Approximate values from a learned model:

With ML-r²SCAN+rVV10 with HSE06 band edges, we obtain for the Cd vacancy (V_Cd) in CdTl2Te2 [P21/c] (in the growth limit that most favours this defect) (remark: further charges may be stable) an energy of defect formation with the Fermi level at the gap centre of 0.2 eV.
Calculations on the La vacancy (V_La) in Tl2La2S2TeSe [C2/m] (in the growth limit that most favours this defect) with ML-r²SCAN with HSE06 band edges (remark: further charges may be stable) yield an energy of defect formation with the Fermi level at the gap centre of 0.4 eV.
With ML-r²SCAN with HSE06 band edges, we obtain for a Sr antisite on the Te site (Sr_Te) in Sr5Ge2Te2 [Cmce] (in the growth limit that most favours this defect) (remark: further charges may be stable) an energy of defect formation with the Fermi level at the gap centre of 2.5 eV.
With ML-r²SCAN with HSE06 band edges, we obtain for the Zn vacancy (V_Zn) in Zn3Li2F8 [C2/m] (in the growth limit that most favours this defect) (remark: further charges may be stable) an energy of defect formation with the Fermi level at the gap centre of 0.1 eV.
With ML-r²SCAN+rVV10 with HSE06 band edges, we obtain for Sm on K's site in KBiS2 [R-3m] (in the growth that favours it most) (remark: further charges may be stable) an energy of defect formation with the Fermi level at the gap centre of -0.5 eV.
Calculations on the P vacancy (V_P) in AgNaKPS4 [I-4] (in the growth limit that most favours this defect) with ML-r²SCAN+rVV10 with HSE06 band edges (remark: further charges may be stable) yield an energy of defect formation with the Fermi level at the gap centre of 2.0 eV.
Calculations on the Cr interstitial (Cr_i) in SnTiO3 [R-3] with an ML model of the study of a defect (r²SCAN+rVV10, against HSE06's band edges) (remark: further charges may be stable) yield a formation energy of the defect with the Fermi level at mid-gap, under growth conditions that favour it of 1.8 eV.
With an ML model of the study of a defect (r²SCAN+rVV10, against HSE06's band edges), we obtain for the H interstitial (H_i) in Sn2CdZnAs4 [I-4] (remark: further charges may be stable) a formation energy of the defect with the Fermi level at mid-gap, under growth conditions that favour it of 1.3 eV.
Calculations on Sb at the Si position (Sb_Si) in Be2SiS2Br4 [Ibam] with an ML model of the study of a defect (r²SCAN+rVV10, against HSE06's band edges) (remark: further charges may be stable) yield a formation energy of the defect with the Fermi level at mid-gap, under growth conditions that favour it of 1.6 eV.
Calculations on Li substituting for Rb in CsRbK4P2 [R-3m] (at the defect's most favorable μ limit) with ML-r²SCAN with HSE06 band edges (remark: further charges may be stable) yield an energy of defect formation with the Fermi level at the gap centre of 0.5 eV.
With an ML model of the study of a defect (r²SCAN, against HSE06's band edges), we obtain for Ce at the Zr position (Ce_Zr) in ZrBa2O4 [I4/mmm] (remark: further charges may be stable) a formation energy of the defect with the Fermi level at mid-gap, under growth conditions that favour it of 0.5 eV.
Calculations on the O vacancy (V_O) in MoSeO [P-3m1] (in the growth limit that most favours this defect) with ML-r²SCAN+rVV10 with HSE06 band edges (remark: further charges may be stable) yield an energy of defect formation with the Fermi level at the gap centre of 1.5 eV.